ML-r2SCAN with HSE06 band edges predicts that Sc5Sn3 on CdSe(0001) (remark: this method failed a lab check) has an electron barrier of -0.55 eV. ML-r2SCAN with HSE06 band edges predicts that La5Si3 on AlGaN2(10-10) (remark: this method failed a lab check) has an electron barrier of 1.71 eV. ML-r2SCAN with HSE06 band edges gives Au2Bi on Si (001), with Ge segregated at the interface (remark: this method failed a lab check) an electron barrier of 0.60 eV. ML-r2SCAN with HSE06 band edges predicts that Cu2Sb on β-Ga2O3 (-201) (remark: this method failed a lab check) has an electron barrier of 0.82 eV. ML-r2SCAN with HSE06 band edges predicts that Nb2AlC on H-terminated diamond (111) (remark: this method failed a lab check) has an electron barrier of 4.80 eV. ML-r2SCAN with HSE06 band edges predicts that Ti2AlN on GaN(10-10) (remark: this method failed a lab check) has an electron barrier of 0.62 eV. ML-r2SCAN with HSE06 band edges predicts that MoNi4 on Si(111), with segregated W (remark: this method failed a lab check) has an electron barrier of 0.56 eV. ML-r2SCAN with HSE06 band edges predicts that LaIr2 on In2AsP (001) (remark: this method failed a lab check) has an electron barrier of -0.26 eV.